Machine-learning estimates for known or invented materials.

MnFe5SnB2 (space group #12); ML-r2SCAN meta-GGA; lowest plasma frequency: 2.7 eV
Cu12AuIn3 (space group #123); ML-r2SCAN meta-GGA; lowest plasma frequency: 7.3 eV